Properties predicted by machine learning for materials that may not exist (not calculations)

largely disordered Hf3Ru on amorphous ZrO2 by ML-r2SCAN (remark: a learned potential made the glass) → unrelaxed work of separation 4.6 J/m²